crystal & symmetry & case & theory & ionization potential [eV] \\
\hline
(0001) hexagonal Na$_{3}$P surface & P6$_{3}$/mmc & - & ML-r2SCAN & 2.69 \\
(1 1 1) orthorhombic K$_{4}$Si$_{3}$GeO$_{10}$ surface & Pbca & - & ML-r2SCAN & 4.41 \\
(1 0 0) orthorhombic SrGd$_{2}$O$_{4}$ surface & Cmce & - & ML-r2SCAN & 4.51 \\
(1 1 0) monoclinic RbAgBiCl$_{5}$ surface & C2/c & - & ML-r2SCAN & 6.50 \\
Mg3CdV2F12 & Cmm2 & (100) surface & ML-r²SCAN+U & 4.62 \\
MgMnP2O7 & P-1 & (-321) surface & ML-r2SCAN & 6.19 \\
(0001) trigonal Bi$_{3}$Sc$_{3}$Mo$_{2}$Se$_{10}$S$_{3}$ surface & P312 & - & ML-r²SCAN+rVV10 & 6.01 \\
NiZrO3 & C2/c & (110) surface & ML-r²SCAN+U+rVV10 & 6.46 \\
AgZnAlS3 & Cm & (010) surface & ML-r2SCAN & 6.11 \\
(2 3 1) orthorhombic Ca$_{2}$ScSb$_{3}$Se$_{8}$ surface & Ima2 & - & ML-r²SCAN+rVV10 & 5.08 \\
(1 0 $\bar{1}$) monoclinic BaY$_{2}$TiO$_{6}$ surface & C2/m & - & ML-r²SCAN+rVV10 & 5.58 \\
(0 1 0) orthorhombic Al$_{2}$S$_{3}$ surface & Imm2 & - & ML-r2SCAN & 6.56 \\
(2 0 1) ordered inverse spinel Mg$_{2}$TiO$_{4}$ surface & - & - & ML-r2SCAN & 6.25 \\
(0 1 3) orthorhombic K$_{2}$ScBr$_{3}$ surface & Pnma & - & ML-r2SCAN & 2.80 \\
(1 0 1) tetragonal SrSeS$_{2}$ surface & P$\bar{4}$2$_{1}$m & - & ML-r²SCAN+rVV10 & 4.94 \\
(2 0 $\bar{1}$) monoclinic AgZnGaO$_{3}$ surface & C2/m & - & ML-r2SCAN & 5.52 \\
(0001) rhombohedral TlRhO$_{2}$ surface & R$\bar{3}$m & - & ML-r²SCAN+rVV10 & 3.89 \\
(1 0 1) orthorhombic AuHgGaSe$_{2}$S surface & C222 & - & ML-r2SCAN & 5.91 \\
GaSb3Te6 & P21/m & (101) surface & ML-r²SCAN+rVV10 & 4.80 \\
(1 1 0) tetragonal AgAlSnS$_{4}$ surface & P4$_{1}$22 & - & ML-r²SCAN+rVV10 & 5.95 \\
BaZn2P2 & P-3m1 & (01-11) surface & ML-r2SCAN & 3.47 \\
(1 0 0) orthorhombic Ca$_{3}$CdO$_{4}$ surface & Imm2 & - & ML-r²SCAN+rVV10 & 4.29 \\
(0 0 1) tetragonal Li$_{4}$OBr$_{2}$ surface & I4/mmm & - & ML-r²SCAN+D4 & 6.34 \\
(1 1 6) tetragonal In$_{2}$AlAs$_{3}$ surface & I$\bar{4}$m2 & - & ML-r2SCAN & 5.29 \\
(10$\bar{1}$1) rhombohedral Cs$_{5}$LiCu$_{6}$TeS$_{5}$ surface & R$\bar{3}$ & - & ML-r²SCAN+rVV10 & 3.03 \\
(1 0 0) monoclinic InOF surface & C2/m & - & ML-r²SCAN+rVV10 & 8.09 \\
(10$\bar{1}$4) rhombohedral MgGe$_{2}$N$_{2}$ surface & R$\bar{3}$m & - & ML-r2SCAN & 4.08 \\
(1 1 0) tetragonal Gd$_{2}$Au$_{4}$O$_{9}$ surface & P4$_{2}$/mnm & - & ML-r²SCAN+rVV10 & 6.03 \\
(1 3 0) orthorhombic Ta$_{2}$O$_{5}$ surface & Cmcm & - & ML-r2SCAN & 7.19 \\
(1 0 0) monoclinic Cd$_{3}$SeS$_{2}$ surface & C2 & - & ML-r2SCAN & 6.15 \\
(2 0 1) monoclinic CuTa$_{2}$O$_{6}$ surface & P2$_{1}$/c & - & ML-r2SCAN & 6.85 \\
NaGaS2 & I-42d & (110) surface & ML-r²SCAN+rVV10 & 6.05 \\